formula	space group	functional	optical absorption per unit volume of a small spherical particle in water between 400 and 700 nm [μm²/μm³]
Li1 Sn1 Tb1	P-62m	ML-r2SCAN	14.1
Ag2 Mg3 Zr2	R-3m	ML-r2SCAN	16.6
Ca2 Mg1 P3 Zr4	P-4m2	ML-r2SCAN	16.7
Pa1 Pd5 Zn1	P4/mmm	ML-r2SCAN	9.2
Y2MgCo	P4/mmm	ML-r2SCAN	18.5
Ga2 In1 Sc3	P4/mmm	ML-r2SCAN	14.1
Al1 Au1 Ga1	P4/nmm	ML-r2SCAN	16.0
Al8 Cu2 Hf3 In2 Ni1 Zr2	P3	ML-r2SCAN	12.3
Ag1 Al4 Ca3 La2	P-4m2	ML-r2SCAN	22.9
Mo3 Nb2 Sc4	P2/m	ML-r2SCAN	12.9
Mg3Y4Si	Ia-3d	ML-r2SCAN	18.6
Ag1 Ca4 In12	Im-3m	ML-r2SCAN	13.8
Ba1 Ni4 Sn2 Te2	C2/m	ML-r2SCAN	19.5
Be2 Pt3	I4/mmm	ML-r2SCAN	17.8
Ca2 Mg1 Zr1	P4mm	ML-r2SCAN	29.5
Ba1 Cu2 N1 P1	Cmcm	ML-r2SCAN	20.1